Machine-learning estimates for known or invented materials:

Si0.78125Ge0.125Sn0.09375/Al0.25Ga0.75As on a (110) GaAs substrate by ML-HSE06+SOC (remark: this method failed a lab check) → VBM of Si0.78125Ge0.125Sn0.09375 relative to Al0.25Ga0.75As 0.29 eV
tetragonal Ac2MnAl6Ga2Pt2 (space group I-4m2) by ML-PBEsol → shear modulus of elasticity 51 GPa
Ta5Si3 (101)/LuTaO4 (11-1) contact by ML-r2SCAN+rVV10 with HSE06 band edges (remark: this method failed a lab check) → Ec − EF at the interface 1.35 eV
monolayer GeSe on IrTe2 by ML-r2SCAN+rVV10 with HSE06 band edges (remark: this method failed a lab check) → Ec − EF at the interface 1.53 eV